Approximate values: calculated results with some random noise added.

The approximate r²SCAN functional places the upper bound on the migration barrier (in all three dimensions) for Mgᵢ diffusion in α-quartz germanium dioxide (q=+2) at 1.24 eV.
Entry for diffusion of the N_O-V_O complex in corundum alumina (q=+1): approximate HSE top of the highest hop in which the guest moves = 2.5 eV.
In the approximate r2SCAN with hybrid band edges description of the a-Si₀.₈Ga₀.₂O₁.₉/4H-SiC insulator-semiconductor interface (remark: a learned potential made the glass), the hole barrier is about 2.7 eV.
Applied to Fm-3m RbI(100) on P-4m2 Ga2AsP(100) [zincblende (110)], approximate r2SCAN+rVV10 with HSE06 band edges gives the conduction offset (film less substrate) as 1.5 eV.
In the approximate HSE description of a nearest-neighbor Se_As–In_Ga pair in gallium arsenide, the binding energy (positive if they attract) (between neutral defects) is about -0.1 eV.
Q: What is the approximate PBE0 binding energy (positive if they attract) (v_O(0) + H_i(-1) → v_O–H_i(-1)) for a nearest-neighbor Hᵢ–V_O pair in θ-alumina (C2/m)? A: about 0.0 eV.
For interstitial Li at the Ge/Si₀.₂₅Ge₀.₇₅(001) interface (1.59×10¹⁴ cm⁻²) (remark: the alloy is an ordered stand-in), the segregation energy (from the interior of Ge) at the approximate HSE level of theory is about 0.01 eV.
For a system consisting of the β-Ga₂O₃/β-Al₀.₂₅In₀.₂₅Ga₁.₅O₃ heterojunction on a (010) β-Al₀.₂₅In₀.₂₅Ga₁.₅O₃ substrate (remark: this method failed a lab check: barrier for holes), the approximate dielectric-dependent hybrid + SOC hole barrier from the first layer into the second is about 0.3 eV.
